Surrogate-model predictions

ZrB2(11-20) (P6/mmm) on a NbP(001) (I41md) substrate by estimated r2SCAN+rVV10 -> work of separation 4.13 J/m²
film of Pt(111) on tugarinovite-type WO2(100) by estimated r2SCAN+rVV10 (remark: this method has passed no lab check, and failed one on pairs that react) -> work of separation 2 J/m²
F-43m CdTe(110) on R-3 ScCl3(0001) by estimated r2SCAN+rVV10 -> work of separation 0.14 J/m²
LuRh2(110) (Fd-3m) on an YIr2(110) (Fd-3m) substrate by estimated r2SCAN+rVV10 -> work of separation 5 J/m²
ScAlN2(100) (Pmc21) [wurtzite (11-20)] on a HfZrO4(10-2) (P21) [ferroelectric hafnia (210)] substrate by estimated r2SCAN+rVV10 -> work of separation 2.04 J/m²
RuGa2(111) (Fddd) on a BeS(110) (F-43m) substrate by estimated r2SCAN+rVV10 -> work of separation 0.78 J/m²
film of In(101) on molybdite-type MoO3(100) by estimated r2SCAN+rVV10 (remark: this method failed a lab check: a work of adhesion's change between two substrates) -> work of separation 0.78 J/m²
NbAu2(11-20) (P6/mmm) on a PtSe2(0001) (P-3m1) substrate by estimated r2SCAN+rVV10 -> work of separation 1.33 J/m²
Nb6C5(11-1) (C2/m) on a Lu(10-10) (P63/mmc) substrate by estimated r2SCAN+rVV10 -> work of separation 4.14 J/m²
BN(0001) (P63/mmc) on an AgInSe2(103) (I-42d) substrate by estimated r2SCAN+rVV10 -> work of separation 0.22 J/m²
MoSi2(101) (I4/mmm) on a GaP(110) (F-43m) substrate by estimated r2SCAN+rVV10 (remark: this method failed a lab check: work of separation) -> work of separation 1.78 J/m²
Sr2In2O5(100) (Ima2) on a Ba3In2O6(001) (I4/mmm) substrate by estimated r2SCAN+rVV10 -> work of separation 1.29 J/m²
ThNi2(10-10) (P6/mmm) on an AgAlTe2(103) (I-42d) substrate by estimated r2SCAN+rVV10 (remark: this method failed a lab check: work of separation) -> work of separation 2.54 J/m²
YMg(110) (Pm-3m) on a Mo2C(010) (Pbcn) substrate by estimated r2SCAN+rVV10 -> work of separation 3.61 J/m²
Pnma Ni2Si(100) on Pn-3m Ag2O(110) by estimated r2SCAN+rVV10 (remark: this method failed a lab check: work of separation) -> work of separation 2.49 J/m²
film of Rh(001) on litharge-type PbO(001) by estimated r2SCAN+rVV10 (remark: this method failed a lab check: a work of adhesion's change between two substrates) -> work of separation 1.42 J/m²
P63/mmc Ti(10-10) on Cmce CoGe2(110) by estimated r2SCAN+rVV10 -> work of separation 4.55 J/m²
film of Au(111) on Ti-terminated 211 MAX-type Ti2GaC(0001) by estimated r2SCAN+rVV10 (remark: this method has passed no lab check, and failed one on pairs that react) -> work of separation 4.23 J/m²
Cmmm Nb5B6(010) on I-42d ZnSnSb2(100) by estimated r2SCAN+rVV10 (remark: this method failed a lab check: work of separation) -> work of separation 2.62 J/m²
Fm-3m Co(100) on P4/nmm PaAs2(001) by estimated r2SCAN+rVV10 -> work of separation 3 J/m²
Ni(100) (Fm-3m) on a Lu2Ti2O7(110) (Fd-3m) substrate by estimated r2SCAN+rVV10 (remark: this method failed a lab check: work of separation) -> work of separation 1.09 J/m²
P-3m1 CaI2(0001) on R-3m RbLuS2(0001) by estimated r2SCAN+rVV10 -> work of separation 0.15 J/m²
PrH2(110) (Fm-3m) on a K(110) (Im-3m) substrate by estimated r2SCAN+rVV10 -> work of separation 0.46 J/m²
AuBr(001) (P42/ncm) on a GaP(110) (F-43m) substrate by estimated r2SCAN+rVV10 -> work of separation 0.19 J/m²